At the ML-r²SCAN+rVV10 level, Rb3Na3LaScBi4 in Ibam shows an electron band mass of 1.13 m0.

At the ML-r²SCAN level, F3 K3 O3 Se1 in R3 shows an electron band mass of 0.86 m0.

At the ML-r²SCAN level, F8 Mg1 Sr1 Zn2 in P1̄ shows an electron band mass of 0.56 m0.

According to ML-r²SCAN, Ag1 Ba1 O9 P3 in P2₁2₁2₁ has an electron band mass of 0.56 m0.

At the ML-r²SCAN level, Rb1 Sb1 Se1 Te1 in P1 shows an electron band mass of 0.51 m0.

At the ML-r²SCAN+rVV10 level, C₁₄H₁₄B₂Cl₂NiO₈S₄ in P1̄ shows an electron band mass of 7.4 m0.

At the ML-r²SCAN level, La4 Mg2 O12 Pt1 Ti1 in C2/m shows an electron band mass of 1.81 m0.

At the ML-r²SCAN+rVV10 level, F8 Fe2 H11 N4 P1 in P1 shows an electron band mass of 14.6 m0.

At the ML-r²SCAN+rVV10 level, Ce1 S6 Sb2 Tl2 in C2/m shows an electron band mass of 21.6 m0.

According to ML-r²SCAN+rVV10, C₉H₁₆DyNaO₉ in P1̄ has an electron band mass of 5.5 m0.

At the ML-r²SCAN+rVV10 level, Ba1 Te4 Y2 in I4̄2d shows an electron band mass of 0.66 m0.

According to ML-r²SCAN, O5 Sr2 Te1 in C2/c has an electron band mass of 0.52 m0.

According to ML-r²SCAN+rVV10, Na3Tl3MgCl8 in R-3m has an electron band mass of 0.63 m0.

According to ML-r²SCAN+U+rVV10, Co1 F8 Na6 in Fm3̄m has an electron band mass of 18.4 m0.

According to ML-r²SCAN+rVV10, Ga2GeSe4 in Cccm has an electron band mass of 0.37 m0.

According to ML-r²SCAN+rVV10, B1 F2 H13 N2 O1 Si17 in P1̄ has an electron band mass of 1.51 m0.

At the ML-HSE06 with spin-orbit coupling where it matters, over all directions level, La1 P5 in Pbam (carriers: electrons) shows an electron band mass of 0.48 m0.

According to ML-r²SCAN+rVV10, As2 F2 O4 Xe1 in P1̄ has an electron band mass of 1.23 m0.

According to ML-r²SCAN, Ag1 Ga1 Se4 Si1 in I4̄ has an electron band mass of 0.223 m0.

According to ML-r²SCAN+U, Mg1 Mo2 O12 Y4 in P1̄ has an electron band mass of 5.3 m0.

At the ML-HSE06 with spin-orbit coupling where it matters, over all directions level, KNa2AgS2 in P-6m2 shows an electron band mass of 0.267 m0.

At the ML-r²SCAN+rVV10 level, Ag1 Al5 Se8 in C2 shows an electron band mass of 0.260 m0.

According to ML-HSE06 with spin-orbit coupling where it matters, over all directions, Ge1 O8 S2 in Pa3̄ (carriers: electrons) has an electron band mass of 0.54 m0.

According to ML-r²SCAN+rVV10, H6 Hg1 I2 Mo7 P2 in P2₁/c has an electron band mass of 1.90 m0.

At the ML-r²SCAN level, Bi1 Ir3 Sn2 Ta1 V1 Zr1 in Cm shows an electron band mass of 0.71 m0.

According to ML-r²SCAN+U+rVV10, Cl4 K1 Mn1 Na1 in P2₁/m has an electron band mass of 0.62 m0.

According to ML-r²SCAN, Cd1 O6 Sb2 in P4₂/mnm has an electron band mass of 0.214 m0.

At the ML-r²SCAN level, Sr6PC3N8 in P1 shows an electron band mass of 2.32 m0.

According to ML-r²SCAN+rVV10, S4 Sb1 U1 in C2/m has an electron band mass of 7.4 m0.

According to ML-r²SCAN+U, F4 Mn1 Ra1 in Cmc2₁ has an electron band mass of 0.49 m0.

According to ML-r²SCAN+rVV10, F2 O1 S1 in Pca2₁ has an electron band mass of 3.5 m0.

According to ML-r²SCAN+U, Fe1 Mg2 Nb2 O8 in C2/c has an electron band mass of 5.3 m0.